Surrogate-model predictions for known or invented materials.

InGaFeNi4Sb2Te6 [#160] by ML-DFT (r2SCAN) -> shear modulus of elasticity 36 GPa
YMgZn2 [#38], migration of the zinc vacancy, path: the easiest by ML-r²SCAN on a learned potential's paths -> migration energy 0.6 eV
Y3FeO6 [Cmc21], (041) surface by ML-DFT (r2SCAN) -> ionisation energy 4.8 eV
BaPdCuAl5 [#44], (010) surface plane by ML-RPBE -> ΔE_O (RPBE) -1.9 eV